Neural-network predictions for known or invented materials:

ML-HSE06 on a learned potential's paths run on barium peroxide (BaO2) in I4/mcm, Ba_i migration, ion charge: 2, path: the easiest finished: E_mig = 0.25 eV
ML-r2SCAN on a learned potential's paths run on BaSrZn2O2Se2 in P3m1, vacancy-mediated Se self-diffusion, ion charge: 3, path: the easiest finished: E_mig = 1.21 eV